Every entry in this file is a machine-learned estimate of what the listed functional would return, not a calculated or measured result. Some random noise has been added.

The table lists the ML-estimated hybrid DFT (HSE06) binding energy (neutral defects, positive = bound) for a complex of sodium incorporated on the hafnium sublattice and a hafnium self-interstitial (Na(Hf)–Hfᵢ) in ordered Hf₀.₅Zr₀.₅O₂ (Pc, #7, ordered alloy phase) as 9.41 eV.
Using ML-estimated DFT (r2SCAN), we find that the segregation energy (energy change on moving the dopant from inside the semiconductor to its most stable interface site) for Al substituting for Si located at the SiGe (100)/Ni3Si boundary (remark: an idealized interface) is about -0.67 eV.
Question: For Cl at an interstitial site at the plane of contact between Ca5Si3 (relaxed from COD 1525743) and Ge (111) (remark: an idealized interface), what is the best-site segregation energy in ML-estimated DFT (r2SCAN)? Answer: -6.2 eV.
The value we adopt for the ML-estimated DFT (r2SCAN) bulk-to-interface segregation energy of an interstitial N atom at the YNi/Si (100) interface (remark: an idealized interface) is -3.1 eV.
Within the ML-estimated r2SCAN+rVV10 approximation, the impurity-modified work of separation for Sn (100) in contact with ZnAl2O4 (001) across an interface containing Zr at an areal density of 8.5 nm^-2 (remark: this method failed a lab check: a work of adhesion's change between two substrates) takes the value about 2.0 J/m2.
The predicted relaxed interfacial work of separation for a layer of Mo (110) on a substrate of LaAlO3 (10-14) with Zr at 0.42 monolayer coverage sandwiched between them (remark: not checked against measurements), using ML-estimated DFT (r2SCAN), is about 1.5 J/m2.
Note on the CuZn (110)/baddeleyite-type HfO2 (111) stack with 1.2e15 atoms/cm² of O between the layers (remark: this method failed a lab check: a work of adhesion's change between two substrates): relaxed work of adhesion with ML-estimated r2SCAN+rVV10 is about 2.0 J/m2.
Applied to the interface between Pb (111) and NaCl (110) containing B at 7.3 atoms per nm² (remark: this method failed a lab check: a work of adhesion's change between two substrates), ML-estimated r2SCAN+rVV10 gives the film-substrate work of separation (including relaxation, with the impurity remaining on the surface where it is more stable) as about 0.10 J/m2.
For reference, the ML-estimated hybrid DFT (HSE06) binding energy (positive if they attract) (between neutral defects) for W(i)–V(La) in A-La2O3 is about 8.1 eV.
If ML-estimated DFT (r2SCAN) is used for a single Ta interstitial where Zr5Pb3 meets Si (100) (remark: an idealized interface), the resulting segregation energy per dopant atom is -2.0 eV.
We report the ML-estimated DFT (r2SCAN) segregation energy per atom (most stable interface position minus a position inside the semiconductor) for Cu at an interstitial site at the interface of Si (100) with an overlayer of ScP (remark: an idealized interface) as -0.4 eV.
Method: ML-estimated DFT (r2SCAN); property: relaxed work of adhesion; structure: a layer of Cu (001) on a substrate of α-cristobalite-type SiO2 (101) with Si at 0.62 monolayer coverage sandwiched between them (remark: not checked against measurements); value: 0.2 J/m2.
The ML-estimated hybrid DFT (HSE06) prediction for the binding energy Eb (positive means attraction) for neutral pair from neutral constituents of an Au–Ca defect pair (AuW–CaW) in 2H-WSe2 is 0.72 eV.
For a system consisting of CuPd (110) in contact with PbF2 (111) across an interface containing N at an areal density of 5.8 nm^-2 (remark: not checked against measurements), the ML-estimated DFT (r2SCAN) relaxed adhesion energy (work per area to split the interface, minimized over which surface keeps the impurity) is about 0.11 J/m2.
For the Ag (001)/Ti-ended Ti5Si3 (0001) interface with H at 6.3 atoms per nm² (remark: this method has passed no lab check, and failed one on pairs that react), we find the ML-estimated r2SCAN+rVV10 work of separation (relaxed, with the impurity staying on whichever surface gives the lower energy) to be about 1.96 J/m2.
The entry for a defect pair of the S interstitial and a Hf substitutional on Ge in zinc-blende Si₀.₅Ge₀.₅ (alloy in an ordered configuration) records the ML-estimated hybrid DFT (HSE06) complex binding energy (neutral defects, positive means attraction) as about 2.59 eV.
